# Approximate values from a learned model for possibly hypothetical materials (not calculations)

We ran ML-r²SCAN+rVV10 on MgH2(100)/AlInP2(001) [zincblende (100)] (remark: this method failed a lab check) and found that its work per unit area to separate the interface into two free surfaces is 0.66 J/m2.
We ran ML-r²SCAN+rVV10 on R3m NiS(02-21) on I-42d ZnSnAs2(110) (remark: this method failed a lab check) and found that its work per unit area to separate the interface into two free surfaces is 1.00 J/m2.